Sc3Ni20B6 (space group Fm-3m), (Sc_Ni + Ni_Sc) defect complex, charge: 0
functional: ML-DFT (r2SCAN)
E_f (close antisite pair): 2.0 eV

SnAs (space group Pbca), (As_Sn + Sn_As) defect complex, charge: 0
functional: ML-DFT (r2SCAN)
E_f (close antisite pair): 1.1 eV

Cd2BiP4 (space group Pnma), (Cd_Bi + Bi_Cd) defect complex, charge: 0
functional: ML-DFT (r2SCAN)
E_f (close antisite pair): 0.9 eV

Sr2YTlTe5 (space group Cmc21), Sr and Y on each other's sites, charge: 0
functional: ML-r2SCAN+rVV10
E_f (close antisite pair): 0.6 eV

LaZn11Ge (space group C2/m), (Ge_Zn + Zn_Ge) defect complex, charge: 0
functional: ML-DFT (r2SCAN)
E_f (close antisite pair): 0.0 eV

ZrTi4Ru (space group C2/m), Ru and Zr on each other's sites, charge: 0
functional: ML-DFT (r2SCAN)
E_f (close antisite pair): 1.4 eV

LaHf2Ni9 (space group R-3m), Ni and Hf on each other's sites, charge: 0
functional: ML-DFT (r2SCAN)
E_f (close antisite pair): 2.0 eV

BaPbTi2O6 (space group P4mm), Ba and Ti on each other's sites, charge: 0
functional: ML-DFT (r2SCAN)
E_f (close antisite pair): 4.5 eV

VNiP (space group Pnma), interchange of one P atom and one V atom, charge: 0
functional: ML-DFT (r2SCAN)
E_f (close antisite pair): 4.1 eV

Ga5C3N (space group P63/mmc), C and N on each other's sites, charge: 0
functional: ML-DFT (r2SCAN)
E_f (close antisite pair): -0.1 eV

AgNdMo4O14 (space group Pmm2), paired Ag-on-Nd and Nd-on-Ag antisites, charge: 0
functional: ML-DFT (r2SCAN)
E_f (close antisite pair): 0.7 eV

Si20Cl20F6O4PSe12 (space group P-1), (F_O + O_F) defect complex, charge: 0
functional: ML-r2SCAN+rVV10
E_f (close antisite pair): 1.6 eV

LaAu3 (space group Pm-3m), (Au_La + La_Au) defect complex, charge: 0
functional: ML-DFT (r2SCAN)
E_f (close antisite pair): 2.1 eV

TiFe5Cu3Pd14 (space group C2/m), (Fe_Pd + Pd_Fe) defect complex, charge: 0
functional: ML-DFT (r2SCAN)
E_f (close antisite pair): 0.1 eV

CaCuPtGe2 (space group C2/m), (Ca_Cu + Cu_Ca) defect complex, charge: 0
functional: ML-DFT (r2SCAN)
E_f (close antisite pair): 2.3 eV

MoSb2Se (space group P21/c), (Se_Sb + Sb_Se) defect complex, charge: 0
functional: ML-r2SCAN+rVV10
E_f (close antisite pair): 1.0 eV